Estimated by a model fitted to DFT

Ho(0001) (P6$_{3}$/mmc)/TcP$_{3}$(100) (Pnma) junction by surrogate r2SCAN+rVV10 (remark: this method failed a lab check: work of separation) -> work of separation 3.7 J m-2
C2/m TiO(201) on I4/mmm Ba2ZrO4(001) by surrogate r2SCAN+rVV10 (remark: this method failed a lab check: work of separation) -> work of separation 1.7 J m-2
NdZn(100) (Pm-3m)/TaP(001) (I4$_{1}$md) junction by surrogate r2SCAN+rVV10 -> work of separation 3.7 J m-2
W$_{2}$B(101) (I4/mcm)/Pt$_{5}$Se$_{4}$(001) (P2$_{1}$/c) junction by surrogate r2SCAN+rVV10 -> work of separation 2.8 J m-2
YAg(100) (Pm-3m)/CuI(100) (F-43m) junction by surrogate r2SCAN+rVV10 (remark: this method failed a lab check: work of separation) -> work of separation 1.5 J m-2
CuZn(110)/PtCoO$_{2}$(01−12) (delafossite type) interface by surrogate r2SCAN+rVV10 (remark: this method has passed no lab check, and failed one on pairs that react) -> work of separation 2.3 J m-2
CoPt(100) (P4/mmm)/LaPt$_{2}$(111) (Fd-3m) junction by surrogate r2SCAN+rVV10 -> work of separation 3.7 J m-2
Ir(110) (Fm-3m)/TaN(100) (Fm-3m) junction by surrogate r2SCAN+rVV10 -> work of separation 4.3 J m-2
Pmmn Cu3Al(001) on P63mc AlN(10-10) by surrogate r2SCAN+rVV10 (remark: this method failed a lab check: work of separation) -> work of separation 2.3 J m-2
PtAl(110) (P2$_{1}$3)/Nb$_{3}$Al$_{2}$C(110) (P4$_{1}$32) junction by surrogate r2SCAN+rVV10 -> work of separation 4.3 J m-2
I4/mcm Hf2Ge(101) on Pm-3m BaZrO3(100) by surrogate r2SCAN+rVV10 (remark: this method failed a lab check: work of separation) -> work of separation 1.7 J m-2
Hf$_{5}$Te$_{4}$(110) (I4/m)/TiO$_{2}$(100) (P4$_{2}$/mnm) junction by surrogate r2SCAN+rVV10 (remark: this method failed a lab check: work of separation) -> work of separation 1.1 J m-2